Mg(0001) coating on ZrO2-terminated BaZrO3(001) (cubic perovskite type) by ML-r2SCAN+rVV10 (remark: this method failed a lab check) -> work of separation 0.81 J/m²